Surrogate-model predictions

4H-SiC, nearest-neighbour configuration of a single N interstitial and the Na-on-Si substitution by ML-predicted HSE06 (remark: shallow levels aren't counted) -> transition level above valence band (-2/-3) 3 eV
alpha-GaN, V_N-C_i complex by estimated HSE06 (remark: shallow levels aren't counted) -> ε(0/-1) above the valence band maximum 2.83 eV
corundum (Al2O3), interstitial Be atom adjacent to Sb substituting for Al by ML-HSE06 (remark: shallow levels aren't counted) -> thermodynamic charge transition level (0/-2) from the valence band 7.04 eV
rutile SnO2, complex of Cu occupying one Sn site and Ca on the Sn sublattice at nearest-neighbour separation by ML-predicted HSE06 (remark: shallow levels aren't counted) -> transition level above valence band (0/-1) 0.97 eV
β-Si3N4 in P63/m, Si on N's site next to Sn on Si's site by ML-HSE06 (remark: shallow levels aren't counted) -> transition level above valence band (+3/+2) 1.05 eV
2H-WSe2, molybdenum substituting for tungsten paired with zirconium replacing a tungsten atom by estimated HSE06 (remark: shallow levels aren't counted) -> transition level above valence band (-1/-2) 0.59 eV
hexagonal La2O3, one Be atom in place of a host La atom in the first coordination shell of Cl at a site normally held by O by estimated HSE06 (remark: shallow levels aren't counted) -> thermodynamic +2/0 level above the valence band 1.04 eV
cubic BN, interstitial Fe next to interstitial H by ML-HSE06 (remark: shallow levels aren't counted) -> position of the +2/+1 level above the VBM 2.24 eV
monoclinic HfO2, nitrogen at an oxygen site next to a tin atom occupying a hafnium site by ML-predicted HSE06 (remark: shallow levels aren't counted) -> transition level above valence band (+2/-1) 1.74 eV
anatase TiO2 in I41/amd, one As atom in place of a host Ti atom with a single Al atom replacing Ti as its nearest neighbour by ML-estimated HSE06 (remark: shallow levels aren't counted) -> +2/+1 level relative to the VBM 0.65 eV
beta-Ga2O3, Ni_i defect in the first coordination shell of one O atom in an interstitial position by ML-estimated HSE06 (remark: shallow levels aren't counted) -> thermodynamic -1/-2 level above the valence band 4.06 eV
fluorite CeO2, single F atom replacing O and the C interstitial on neighbouring sites by estimated HSE06 (remark: shallow levels aren't counted) -> E(+1/-1) − E_VBM 2.83 eV
zircon (ZrSiO4), substitutional P on the Si sublattice beside Ca replacing a Zr atom by ML-HSE06 (remark: shallow levels aren't counted) -> +2/+1 thermodynamic level (from VBM) 0.01 eV
rutile GeO2, Na_Ge-V_Ge pair by surrogate HSE06 (remark: shallow levels aren't counted) -> -5/-6 ionization level above the VBM 2.75 eV
C in Fd-3m, As_C-Ba_C pair by estimated HSE06 (remark: shallow levels aren't counted) -> 0/-1 level relative to the VBM 3.09 eV
crystalline InGaZnO4, with Ga and Zn ordered in rows, substitutional B on the Ga site paired with substitutional Ba on the In site at nearest-neighbour distance by ML-HSE06 (remark: shallow levels aren't counted) -> transition level above valence band (+1/0) 0.56 eV